Estimated by a model fitted to DFT

ML-predicted r2SCAN+rVV10 gives a hcp Er(10-11)/tetragonal Mo5Si3(100) stack an interface separation energy of 3.5 J/m2.